Output of a DFT surrogate

Q: What does ML-r²SCAN give for amorphous SiO$_{2}$/HfO$_{2}$ with a mixed-oxide dipole layer (50% Ba, 50% U) (remark: a learned potential made the glass; this method failed a lab check; the HfO2 is largely crystalline)?
A: The Vth change is -0.599 V.

Task: estimate the ML-r²SCAN result for amorphous SiO$_{2}$/HfO$_{2}$ with a mixed-oxide dipole layer (50% Ta, 50% Mo) (remark: a learned potential made the glass; this method failed a lab check; the HfO2 is largely crystalline).
Answer: Vth change -0.289 V

Task: estimate the ML-r²SCAN result for amorphous SiO$_{2}$/HfO$_{2}$ with a mixed-oxide dipole layer (75% Be, 25% Sr) (remark: a learned potential made the glass; this method failed a lab check; the HfO2 is largely crystalline).
Answer: Vth change -0.315 V

Q: What does ML-r²SCAN give for amorphous SiO2/HfO2 with an oxide layer of 75% C and 25% Dy (remark: a learned potential made the glass; this method failed a lab check; the HfO2 is largely crystalline)?
A: The Vth change is -0.499 V.

Q: What does ML-r²SCAN give for a-SiO$_{2}$/a-HfO$_{2}$ (Be oxide layer, 3.6×10¹⁴ cations cm⁻²) (remark: a learned potential made the glass; this method failed a lab check; the HfO2 is largely crystalline)?
A: The Vth change is 0.054 V.

Task: estimate the ML-r²SCAN result for amorphous SiO$_{2}$/HfO$_{2}$ with a mixed-oxide dipole layer (50% Ca, 50% Yb) (remark: a learned potential made the glass; this method failed a lab check; the HfO2 is largely crystalline).
Answer: Vth change -0.602 V

Q: What does ML-r²SCAN give for amorphous SiO$_{2}$/HfO$_{2}$ with a mixed-oxide dipole layer (75% Mo, 25% Ge) (remark: a learned potential made the glass; this method failed a lab check; the HfO2 is largely crystalline)?
A: The Vth change is -0.200 V.

Q: What does ML-r²SCAN give for amorphous SiO2/HfO2 with an oxide layer of 50% Al and 50% Yb (remark: a learned potential made the glass; this method failed a lab check; the HfO2 is largely crystalline)?
A: The Vth change is -0.084 V.

Q: What does ML-r²SCAN give for amorphous SiO2/HfO2 with an oxide layer of 50% Th and 50% La, at 3.6×10¹⁴ cations/cm² (remark: a learned potential made the glass; this method failed a lab check; the HfO2 is largely crystalline)?
A: The Vth change is -0.516 V.

Task: estimate the ML-r²SCAN result for amorphous SiO$_{2}$/HfO$_{2}$ with a mixed-oxide dipole layer (50% Dy, 50% Ce) (remark: a learned potential made the glass; this method failed a lab check; the HfO2 is largely crystalline).
Answer: Vth change -0.445 V

Task: estimate the ML-r²SCAN result for a-SiO$_{2}$/a-HfO$_{2}$ (Ce oxide layer, 3.6×10¹⁴ cations cm⁻²) (remark: a learned potential made the glass; this method failed a lab check; the HfO2 is largely crystalline).
Answer: Vth change -0.486 V

Q: What does ML-r²SCAN give for amorphous SiO$_{2}$/HfO$_{2}$ with a mixed-oxide dipole layer (75% In, 25% Sr) (remark: a learned potential made the glass; this method failed a lab check; the HfO2 is largely crystalline)?
A: The Vth change is -0.513 V.

Q: What does ML-r²SCAN give for amorphous SiO$_{2}$/HfO$_{2}$ with a mixed-oxide dipole layer (50% Cs, 50% Pm) (remark: a learned potential made the glass; this method failed a lab check; the HfO2 is largely crystalline)?
A: The Vth change is -1.252 V.

Task: estimate the ML-r²SCAN result for amorphous SiO$_{2}$/HfO$_{2}$ with a mixed-oxide dipole layer (75% Ca, 25% Ti) (remark: a learned potential made the glass; this method failed a lab check; the HfO2 is largely crystalline).
Answer: Vth change -0.660 V

Q: What does ML-r²SCAN give for amorphous SiO$_{2}$/HfO$_{2}$ with a mixed-oxide dipole layer (50% Li, 50% Mg) (remark: a learned potential made the glass; this method failed a lab check; the HfO2 is largely crystalline)?
A: The Vth change is -0.658 V.

Q: What does ML-r²SCAN give for amorphous SiO$_{2}$/HfO$_{2}$ with a mixed-oxide dipole layer (50% Ce, 50% W) (remark: a learned potential made the glass; this method failed a lab check; the HfO2 is largely crystalline)?
A: The Vth change is -0.474 V.

Task: estimate the ML-r²SCAN result for amorphous SiO$_{2}$/HfO$_{2}$ with a mixed-oxide dipole layer (50% Tb, 50% W) (remark: a learned potential made the glass; this method failed a lab check; the HfO2 is largely crystalline).
Answer: Vth change -0.229 V

Task: estimate the ML-r²SCAN result for amorphous SiO$_{2}$/HfO$_{2}$ with a mixed-oxide dipole layer (50% In, 50% Sc) (remark: a learned potential made the glass; this method failed a lab check; the HfO2 is largely crystalline).
Answer: Vth change -0.121 V

Q: What does ML-r²SCAN give for amorphous SiO$_{2}$/HfO$_{2}$ with a mixed-oxide dipole layer (75% Pb, 25% Sr) (remark: a learned potential made the glass; this method failed a lab check; the HfO2 is largely crystalline)?
A: The Vth change is -1.012 V.

Task: estimate the ML-r²SCAN result for amorphous SiO$_{2}$/HfO$_{2}$ with a mixed-oxide dipole layer (50% Ce, 50% Ga) (remark: a learned potential made the glass; this method failed a lab check; the HfO2 is largely crystalline).
Answer: Vth change -0.279 V

Q: What does ML-r²SCAN give for amorphous SiO$_{2}$/HfO$_{2}$ with a mixed-oxide dipole layer (50% Sn, 50% Zr) (remark: a learned potential made the glass; this method failed a lab check; the HfO2 is largely crystalline)?
A: The Vth change is -0.101 V.

Q: What does ML-r²SCAN give for amorphous SiO$_{2}$/HfO$_{2}$ with a mixed-oxide dipole layer (50% Be, 50% V) (remark: a learned potential made the glass; this method failed a lab check; the HfO2 is largely crystalline)?
A: The Vth change is -0.007 V.

Task: estimate the ML-r²SCAN result for amorphous SiO2/HfO2 with an oxide layer of 50% P and 50% Pa (remark: a learned potential made the glass; this method failed a lab check; the HfO2 is largely crystalline).
Answer: Vth change -0.441 V

Task: estimate the ML-r²SCAN result for amorphous SiO$_{2}$/HfO$_{2}$ with a mixed-oxide dipole layer (50% Eu, 50% Yb) (remark: a learned potential made the glass; this method failed a lab check; the HfO2 is largely crystalline).
Answer: Vth change -0.343 V

Q: What does ML-r²SCAN give for amorphous SiO2/HfO2 with an oxide layer of 50% P and 50% Zr (remark: a learned potential made the glass; this method failed a lab check; the HfO2 is largely crystalline)?
A: The Vth change is -0.293 V.

Q: What does ML-r²SCAN give for amorphous SiO$_{2}$/HfO$_{2}$ with a mixed-oxide dipole layer (75% Sm, 25% Y) (remark: a learned potential made the glass; this method failed a lab check; the HfO2 is largely crystalline)?
A: The Vth change is -0.477 V.

Q: What does ML-r²SCAN give for amorphous SiO$_{2}$/HfO$_{2}$ with a mixed-oxide dipole layer (75% Ba, 25% Tb) (remark: a learned potential made the glass; this method failed a lab check; the HfO2 is largely crystalline)?
A: The Vth change is -1.164 V.

Task: estimate the ML-r²SCAN result for amorphous SiO$_{2}$/HfO$_{2}$ with a mixed-oxide dipole layer (50% Al, 50% Sc) (remark: a learned potential made the glass; this method failed a lab check; the HfO2 is largely crystalline).
Answer: Vth change -0.018 V

Q: What does ML-r²SCAN give for amorphous SiO2/HfO2 with an oxide layer of 50% Ti and 50% Y (remark: a learned potential made the glass; this method failed a lab check; the HfO2 is largely crystalline)?
A: The Vth change is -0.182 V.

Task: estimate the ML-r²SCAN result for amorphous SiO2/HfO2 with an oxide layer of 75% Ta and 25% Be (remark: a learned potential made the glass; this method failed a lab check; the HfO2 is largely crystalline).
Answer: Vth change -0.067 V

Task: estimate the ML-r²SCAN result for amorphous SiO$_{2}$/HfO$_{2}$ with a mixed-oxide dipole layer (50% Ca, 50% U) (remark: a learned potential made the glass; this method failed a lab check; the HfO2 is largely crystalline).
Answer: Vth change -0.382 V